- aluminum nitride (000-1)–Hf4CuSi4 interface: ML-r²SCAN with HSE06 band edges (remark: this method failed a lab check) electron barrier 2.3 eV
- InAlAs2(001)–ZrGa2 interface: ML-r²SCAN with HSE06 band edges (remark: this method failed a lab check) electron barrier 0.5 eV
- 4H-SiC(0001)–erbium monosulfide interface: ML-r²SCAN with HSE06 band edges (remark: this method failed a lab check; 4f levels left out) electron barrier 1.4 eV
- 4H-SiC(000-1)–barium monosilicide interface: ML-r²SCAN with HSE06 band edges (remark: this method failed a lab check) electron barrier 2.0 eV
- zinc oxide (000-1)–rhenium monosilicide interface: ML-r²SCAN with HSE06 band edges (remark: this method failed a lab check) electron barrier 0.0 eV
- silicon(111)–osmium diboride interface: ML-r²SCAN with HSE06 band edges (remark: this method failed a lab check) electron barrier 0.6 eV
- silicon(111)–Sc2Pt interface, with segregated P: ML-r²SCAN with HSE06 band edges (remark: this method failed a lab check) electron barrier 0.3 eV
- zinc oxide (10-10)–HfRu interface: ML-r²SCAN with HSE06 band edges (remark: this method failed a lab check) electron barrier -0.2 eV
- zinc oxide (000-1)–Y2Au interface: ML-r²SCAN with HSE06 band edges (remark: this method failed a lab check) electron barrier -0.1 eV
- zinc telluride (110)–Sc2Pt interface: ML-r²SCAN with HSE06 band edges (remark: this method failed a lab check) electron barrier 0.8 eV
- AlGaAs2(110)–TiCu interface: ML-r²SCAN with HSE06 band edges (remark: this method failed a lab check) electron barrier 0.7 eV
- ZrCu5 on Ga2AsP(110): ML-r²SCAN with HSE06 band edges (remark: this method failed a lab check) electron barrier 0.9 eV
- O-terminated diamond(001)–Ti2Pd3 interface: ML-r²SCAN with HSE06 band edges (remark: this method failed a lab check) electron barrier 2.8 eV
- NbIr3 on ZnTe(110): ML-r²SCAN with HSE06 band edges (remark: this method failed a lab check) electron barrier 1.1 eV
- germanium(001)–titanium silicon carbide interface: ML-r²SCAN with HSE06 band edges (remark: this method failed a lab check) electron barrier 0.5 eV
- O-terminated diamond(111)–vanadium interface: ML-r²SCAN with HSE06 band edges (remark: this method failed a lab check) electron barrier 2.8 eV
- Cr3Si on GaN(000-1): ML-r²SCAN with HSE06 band edges (remark: this method failed a lab check) electron barrier 0.6 eV
- aluminum phosphide (001)–TaNi2 interface: ML-r²SCAN with HSE06 band edges (remark: this method failed a lab check) electron barrier 0.7 eV
- silicon(111)–Ti2Pd3 interface, with segregated Pd: ML-r²SCAN with HSE06 band edges (remark: this method failed a lab check) electron barrier 0.5 eV
- Ga2AsSb(001)–AuCu3 interface: ML-r²SCAN with HSE06 band edges (remark: this method failed a lab check) electron barrier 0.2 eV
- Ba on α-Ga2O3(11-20): ML-r²SCAN with HSE06 band edges (remark: this method failed a lab check) electron barrier 0.1 eV
- AuAl2 on ZnO(0001): ML-r²SCAN with HSE06 band edges (remark: this method failed a lab check) electron barrier -0.8 eV
- N-terminated diamond(001)–ZrBi interface: ML-r²SCAN with HSE06 band edges (remark: this method failed a lab check) electron barrier 3.4 eV
- AlGaSb2(110)–NbIr interface: ML-r²SCAN with HSE06 band edges (remark: this method failed a lab check) electron barrier 0.4 eV